Estimates, from a fitted model

ML-estimated atomic volume Ω [Å³]:
Sr2CS2O6: 14.7
MgV2: 16.1
Mo6Si7: 13.9
erbium disilicide: 17.6
F8H3Sb: 12.2
CoH4NO3P (space group Pbca): 9.4
SrLu2Mn2O7: 11.9
Co2Ge9: 16.5
BeSb: 19.0
LaAlPt: 22
C9H4N2SeO: 11.6
Sr7C12Ir12: 16.1
SmTe2F2CS6: 23
K3BaTl7S6: 30
Li5Pr3CuMo2O14: 11.5
RbTlSe2: 31
Mg6Sb5 (space group R-3c, rhombohedral): 27
Sr2EuVO6: 14.9
CeNiSi: 19.3
Sn(Ba2S3)2: 28
NbSe1.7Te0.3: 23
Se6O11F2: 15.0
HfIn5Fe: 21
ZrSi0.9Ge0.1O4: 10.8